Machine-learning estimates, not calculations

Task: estimate the ML-HSE result for the O_S–Cu_i complex in 2H-WS2 (P63/mmc, #194).
Answer: binding energy of the complex (neutral pair from neutral constituents, energy released on pairing) 0.18 eV

Q: What does ML-predicted HSE give for the Ba_Hf–Mn_i complex in monoclinic HfO2?
A: The binding energy of the complex (neutral pair from neutral constituents, energy released on pairing) is 4.51 eV.

Q: What does estimated HSE give for the Be_In–O_Zn complex in InGaZnO4 (P2/m, #10) (alloy in an ordered configuration) (remark: shallow levels aren't counted)?
A: The (+1/0) donor level above the valence band is 1.45 eV.

Task: estimate the estimated HSE result for the Ca_Zr–Lu_Zr complex in monoclinic ZrO2 (P21/c, #14).
Answer: binding energy of the complex (neutral pair from neutral constituents, energy released on pairing) 0.79 eV

Q: What does estimated HSE give for the Nb_Ga–S_O complex in monoclinic Ga2O3?
A: The binding energy of the complex ((Nb_Ga-S_O) (q = +2) from Nb_Ga (q = +2) + S_O (q = 0), energy released on pairing) is -0.27 eV.

Task: estimate the ML-HSE result for the Cu_Al–Co_i complex in α-Al2O3.
Answer: binding energy of the complex (neutral pair from neutral constituents, energy released on pairing) 7.37 eV

Q: What does ML-HSE give for Lu on Ga's site next to P on N's site in wurtzite GaN (P63mc) (remark: shallow levels aren't counted)?
A: The (+5/+4) transition level above the valence band is 0.04 eV.

Task: estimate the surrogate HSE result for Cl on O's site next to Se on O's site in rutile SnO2 (P42/mnm) (remark: shallow levels aren't counted).
Answer: (+3/+1) transition level above the valence band 0.77 eV

Task: estimate the estimated HSE result for vanadium incorporated on the silicon sublattice next to vanadium incorporated on the silicon sublattice in 4H-SiC.
Answer: binding energy of the complex ((vanadium_Si-vanadium_Si) (q = -1) from vanadium_Si (q = -1) + vanadium_Si (q = 0), energy released on pairing) 0.41 eV

Q: What does ML-estimated HSE give for Cu on Hf's site next to La on Hf's site in HfZrO4 (Pc) (an ordered alloy)?
A: The binding energy of the complex ((Cu_Hf-La_Hf) (q = -3) from Cu_Hf (q = -2) + La_Hf (q = -1), energy released on pairing) is 0.1 eV.

Task: estimate the ML-estimated HSE result for the As_Si–In_Si complex in Si2N2O (Cmc21, #36).
Answer: binding energy of the complex (EF = Ev + Eg/2, energy released on pairing) 0.94 eV

Q: What does ML-estimated HSE give for Se migration by the interstitial mechanism in In2O3 (Ia-3) (bixbyite, charge 0)?
A: The migration barrier is 1.27 eV.

Q: What does ML-predicted HSE give for the In_Sc–N_i complex in cubic Sc2O3 (remark: shallow levels aren't counted)?
A: The (+3/+2) triple donor level above the valence band is 0.75 eV.

Q: What does surrogate HSE give for the Cr_i–Na_i complex in quartz-type GeO2 (remark: shallow levels aren't counted)?
A: The (+3/+2) triple donor level above the valence band is 2.42 eV.

Task: estimate the surrogate HSE result for the V_O–Na_i complex in anatase TiO2.
Answer: binding energy of the complex ((V_O-Na_i) (q = +3) from V_O (q = +2) + Na_i (q = +1), energy released on pairing) -0.14 eV

Q: What does estimated HSE give for K on Zn's site next to N on Te's site in zinc-blende ZnTe?
A: The binding energy of the complex (EF = Ev + Eg/2, energy released on pairing) is 0.29 eV.

Q: What does ML-predicted HSE give for the Li_Zn–Li_Zn complex in ZnSe (remark: shallow levels aren't counted)?
A: The (-1/-2) double acceptor level above the valence band is 0.33 eV.

Task: estimate the estimated HSE result for the Ge_Si–Li_Si complex in alpha-quartz SiO2.
Answer: binding energy of the complex (EF = Ev + Eg/2, energy released on pairing) 0.25 eV

Q: What does surrogate HSE give for the Hf_Al–Ti_Al complex in AlAs?
A: The binding energy of the complex (n-type limit, EF = Ec, energy released on pairing) is 0.4 eV.

Task: estimate the surrogate HSE result for I migration by the interstitial mechanism in Ge (Fd-3m) (diamond-cubic, charge -1).
Answer: migration barrier 1.36 eV

Q: What does surrogate HSE give for B on W's site next to interstitial Cl in 2H-WSe2 (P63/mmc) (remark: shallow levels aren't counted)?
A: The (0/-1) acceptor level above the valence band is 0.27 eV.

Task: estimate the estimated HSE result for the Re_Mo–Sc_Mo complex in molybdenite (MoS2) (P63/mmc, #194) (remark: shallow levels aren't counted).
Answer: (0/-1) acceptor level above the valence band 0.16 eV

Task: estimate the estimated HSE result for the Ti_Ca–Mn_i complex in fluorite CaF2.
Answer: binding energy of the complex ((Ti_Ca-Mn_i) (q = +3) from Ti_Ca (q = +1) + Mn_i (q = +2), energy released on pairing) -0.13 eV

Task: estimate the ML-predicted HSE result for Be on Si's site next to Bi on Si's site in diamond cubic Si (Fd-3m).
Answer: binding energy of the complex (neutral pair from neutral constituents, energy released on pairing) 2.33 eV

Task: estimate the surrogate HSE result for Be on B's site next to Li on B's site in BN (F-43m) (remark: shallow levels aren't counted).
Answer: (-2/-3) triple acceptor level below the conduction band 2.75 eV

Task: estimate the estimated HSE result for the N_Ge–H_i complex in zinc-blende Si0.5Ge0.5 (alloy in an ordered configuration).
Answer: binding energy of the complex ((N_Ge-H_i) (q = 0) from N_Ge (q = +1) + H_i (q = -1), energy released on pairing) 2.08 eV

Task: estimate the surrogate HSE result for the cobalt interstitial next to the vanadium interstitial in CdTe (remark: shallow levels aren't counted).
Answer: (+3/+2) triple donor level above the valence band 0.08 eV

Q: What does ML-predicted r²SCAN give for C migration by the interstitial mechanism in MgO (Fm-3m) (rock-salt, charge -2)?
A: The migration barrier is 2.23 eV.

Q: What does ML-HSE give for Mg on La's site next to Zn on La's site in hexagonal La2O3 (P-3m1)?
A: The binding energy of the complex (neutral pair from neutral constituents, energy released on pairing) is 0.66 eV.

Q: What does ML-estimated HSE give for tantalum interstitial migration in zinc-blende ZnS (neutral)?
A: The migration barrier is 1.19 eV.

Task: estimate the ML-estimated HSE result for the Be_C–Be_C complex in diamond (C).
Answer: binding energy of the complex ((Be_C-Be_C) (q = -2) from Be_C (q = -1) + Be_C (q = -1), energy released on pairing) 1.24 eV

Q: What does estimated HSE give for La on Si's site next to interstitial H in β-Si3N4 (P63/m) (remark: shallow levels aren't counted)?
A: The (0/-2) transition level above the valence band is 4.23 eV.